# Approximate values from a learned model for possibly hypothetical materials (not calculations)

Calculations on the MgS1−xTex (x = 0.25)/In0.0625Al0.3125Ga0.625As0.125Sb0.875 heterojunction grown on InP(001) with ML-HSE06 + spin-orbit coupling (remark: this method failed a lab check) yield a band offset VBM(MgS0.75Te0.25) − VBM(In0.0625Al0.3125Ga0.625As0.125Sb0.875) of -2.00 eV.
Calculations on orthorhombic SmBe2ScS5 (#62) with ML-r²SCAN+rVV10 yield a hole effective mass of 0.80 mₑ.
Calculations on hexagonal Cu2Sc3In3 (#189) with ML-HSE06 hybrid DFT yield an estimated energy band gap of 0.00 eV.
Calculations on a two-layer CrTaS4 slab with ML-r²SCAN+rVV10 (remark: this method failed a lab check) yield a work of adhesion of 0.322 J m⁻².
Calculations on KZnAlH6 (P312) with ML-r2SCAN meta-GGA yield a shear modulus G of 16.1 GPa.
Calculations on orthorhombic GaNb3O9 (#26) with ML-r2SCAN meta-GGA (remark: without LO-TO splitting) yield a highest phonon wavenumber at q = 0 (without LO–TO splitting) of 959 cm-1.
With ML-r²SCAN+rVV10, we obtain for the V(110)–ZnTiO3(10−14) interface (remark: this method failed a lab check) an interfacial work of separation of 2.96 J m⁻².
Calculations on the Pt3Sn(111)–LaInO3(001) interface with ML-r²SCAN+rVV10 with HSE06 band edges yield a φBn of 2.09 eV.
Calculations on a neutral bismuth monovacancy (V_Bi) in mullite-type Bi2Al4O9 (Bi-rich limit) with ML-r2SCAN meta-GGA yield a formation energy of 7.15 eV.
With ML-DFT (PBEsol), we obtain for orthorhombic Mn15Ni47GaB (#44) a shear modulus G of 97 GPa.
With ML-r2SCAN meta-GGA, we obtain for ZnFeMo2O9 (R3m) a static k value of 11.2.
With ML-r²SCAN+rVV10 with HSE06 band edges, we obtain for a film of 3C-Ag(100) on hexagonal WS2(0001) (remark: this method failed a lab check) a φBn of 0.44 eV.
With ML-r²SCAN+rVV10, we obtain for the (11-22) surface of Al3IrTe6 (P-31c) an IP of 5.29 eV.
Calculations on BaFeN (Cmcm) with ML-HSE06 hybrid DFT yield an estimated energy band gap of 0.00 eV.
Calculations on the tetragonal Sc9MgZr2 (001) surface (#123) with an ML model of the study of adsorption in HSE06+D4 (starting from r²SCAN's structures) yield a hydrogen adsorption energy E_ads at the HSE06-D4 level of -1.17 eV.
Calculations on La on Y's site in YCoO3 (Pnma) with ML-HSE06 hybrid DFT (remark: further charges may be stable) yield a (0/-) CTL above the VBM of 3.14 eV.
Calculations on the (100) surface of Dy3Al2 (P42/mnm) with ML-r2SCAN meta-GGA yield a vacuum work function of 3.26 eV.
Calculations on Hf6Al3Ge2B4 (P-3m1) with ML-r2SCAN meta-GGA yield an average linear thermal expansion coefficient at 300 K of 8.2 ppm/°C.
With an ML model of the study of adsorption in HSE06 (starting from r²SCAN+rVV10's structures), we obtain for the tetragonal Ni2BeSnTe4 (112) surface (#121) an energy of sulfur adsorption with the Heyd–Scuseria–Ernzerhof (HSE06) functional of -0.11 eV.
Calculations on orthorhombic Zn2Cd2P2SO8 (#63) with ML-HSE06 hybrid DFT yield an estimated energy band gap of 3.62 eV.
Calculations on a cubic CaS(100)/rhombohedral Ba2PCl(0001) heterostructure with ML-r²SCAN+rVV10 with HSE06 band edges yield a band offset VBM(CaS) − VBM(Ba2PCl) of -1.53 eV.
With an ML model of the study of adsorption in HSE06 (starting from r²SCAN+rVV10's structures), we obtain for the tetragonal MnPd12Ag3 (113) surface (#123) an energy of sulfur adsorption with the Heyd–Scuseria–Ernzerhof (HSE06) functional of -1.75 eV.
With ML-r2SCAN meta-GGA, we obtain for tetragonal Pd5InTe (#123) a free-carrier plasma frequency of 3.79 eV.
With ML-GW (G0W0@HSE06), we obtain for monoclinic Ba2As2Se5 (#4) an estimated energy band gap of 2.13 eV.